Wherever a method is named below, the value is a machine-learned estimate of what it would give, not a calculation or measurement. Some random noise has been added.

This section concerns Si at the O position neighboring Ca at the Ti position in anatase (TiO2), whose binding energy of the complex for neutral pair from neutral constituents (energy cost of separating the pair) in ML-predicted HSE06 is 2.5 eV.
Note that the ML-predicted HSE06 binding energy E_b (neutral pair from neutral constituents, positive means attraction) for a Sr dopant on a Hf site complexed with a Se dopant on an O site in zircon-type hafnium silicate is 1.6 eV.
The ML-predicted HSE06 result for the pair binding energy (neutral pair from neutral constituents, energy released on pairing) of Ru on W's site next to Si on S's site in 2H-WS2 (P63/mmc) is 1.2 eV.
The ML-predicted HSE06 number for the pairing energy (neutral defects, > 0 is attractive) of a sodium–manganese defect pair (Naᵢ–Mnᵢ) in C-type scandium oxide is 0.16 eV.
Next is a Br–B defect pair (Br_S–Bᵢ) in tungstenite (tungsten disulfide) (P6₃/mmc, hexagonal), where ML-predicted HSE06 puts the association energy for neutral defects (isolated defects minus complex) at 0.6 eV.
System: the H_N–Cu_i center in wurtzite GaN (P63mc); functional: ML-predicted HSE06; binding energy (positive if they attract) (between neutral defects): 2.9 eV.
